Surrogate-model predictions

formula & symmetry & system & functional & remark & (-/0) charge transition level above the VBM [eV] \\
\hline
HfO2 & Pca21 & Al on Hf's site next to Sr on Hf's site & estimated HSE06 & shallow levels aren't counted & 0.97 \\